Machine-learning estimates for possibly hypothetical materials (not calculations).

When TiSnSe3 (Cmc21) is calculated with ML-HSE06 hybrid DFT, the predicted VBM–CBM gap is 0.23 eV.
When CsNaPbO₃ (Cmcm) is calculated with ML-HSE06 hybrid DFT, the predicted VBM–CBM gap is 2.59 eV.
When η-carbide-type Hf₄Co₂N is calculated with ML-HSE06 hybrid DFT, the predicted VBM–CBM gap is 0.00 eV.
When BaSrSiO₄ (P2₁2₁2₁) is calculated with ML-HSE06 hybrid DFT, the predicted VBM–CBM gap is 6.63 eV.
When La₂Au₃Ge (Fmmm) is calculated with ML-HSE06 hybrid DFT, the predicted VBM–CBM gap is 0.00 eV.
When SbW₂IO₁₂ (P1̄) is calculated with ML-HSE06 hybrid DFT, the predicted VBM–CBM gap is 3.20 eV.
When Ba₈MgMn₃O₁₂ (Pm) is calculated with ML-HSE06 hybrid DFT, the predicted VBM–CBM gap is 2.83 eV.
We ran ML-HSE06 hybrid DFT on Sc₈Ti₇WO₂₈ (P1) and found that its predicted VBM–CBM gap is 1.57 eV.
When Mg₁₇In₁₀O₂₈(O₂)₄ (Cm) is calculated with ML-HSE06 hybrid DFT, the predicted VBM–CBM gap is 3.39 eV.
When GdWPO (P-1) is calculated with ML-HSE06 hybrid DFT, the predicted VBM–CBM gap is 0.11 eV.
When Ga₂O(PO₄) (P1̄) is calculated with ML-QSGW, the predicted VBM–CBM gap is 7.17 eV.
When Cu₄Ge₂HI₄Br (P3̄m1) is calculated with ML-HSE06+D3, the predicted VBM–CBM gap is 1.22 eV.
When Mg2ZnCd2S5 (I-4) is calculated with ML-HSE06 hybrid DFT, the predicted VBM–CBM gap is 3.21 eV.
When C12H12AgN3O5 (P-1) is calculated with ML-HSE06 hybrid DFT, the predicted VBM–CBM gap is 3.35 eV.
We ran ML-HSE06 hybrid DFT on Na₃Zn₂InI₄F₄ (Pm) and found that its predicted VBM–CBM gap is 3.60 eV.
When UH₂I₂ (R3̄m) is calculated with ML-HSE06 hybrid DFT, the predicted VBM–CBM gap is 2.13 eV.
When CsRbGa₂NbO₅(VO₄) (Pm) is calculated with ML-DD-r²SCANH with spin-orbit coupling, the predicted VBM–CBM gap is 6.91 eV.
We ran ML-HSE06 hybrid DFT on RbSi₂O₄·3H₂O (P1̄) and found that its predicted VBM–CBM gap is 6.75 eV.
When NaGe3AsP2 (Pmc21) is calculated with ML-HSE06 hybrid DFT, the predicted VBM–CBM gap is 1.64 eV.
When CuNbO₄ (P2₁/m) is calculated with ML-HSE06 hybrid DFT, the predicted VBM–CBM gap is 1.87 eV.
We ran ML-G0W0 with spin-orbit coupling on LiBaZnInF6 (F-43m) and found that its predicted VBM–CBM gap is 6.17 eV.
When PbF4 (Pmn21) is calculated with ML-HSE06 hybrid DFT, the predicted VBM–CBM gap is 3.52 eV.
When SrCaNBr (R3m) is calculated with ML-DD-r²SCANH, the predicted VBM–CBM gap is 3.93 eV.
When Fr₂SCl₆ (I4̄m2) is calculated with ML-HSE06 hybrid DFT, the predicted VBM–CBM gap is 3.26 eV.